Estimates for ideal, clean interfaces

formula & method & remark & work of separation [J/m²] \\
\hline
P42/nmc ZrO2(100) on P21/m ZrS3(001) & ML-r2SCAN+rVV10 & - & 0.6 \\
P4/mmm TiAl(001) on R-3m CuGaO2(01-12) & ML-r2SCAN+rVV10 & this method failed a lab check: work of separation & 3.1 \\
NdCd(111)/ScCl$_3$(0001) interface & ML-r2SCAN+rVV10 & this method failed a lab check: work of separation & 0.6 \\
P63/mmc MnSb(10-11) on Fm-3m ThO2(110) & ML-r2SCAN+rVV10 & this method failed a lab check: work of separation & 1 \\
Ti$_3$AlN(100)/V$_2$B$_3$(010) interface & ML-r2SCAN+rVV10 & - & 6.2 \\
Si(100)/rhombohedral LaAlO$_3$(01$\bar{1}$2) interface & ML-r2SCAN+rVV10 & - & 2.5 \\
HfGe$_2$(010)/TaB(010) interface & ML-r2SCAN+rVV10 & - & 4.2 \\
interface between Cr(110) and quartz-type GeO$_2$(0001) & ML-r2SCAN+rVV10 & this method failed a lab check: a work of adhesion's change between two substrates & 1.7 \\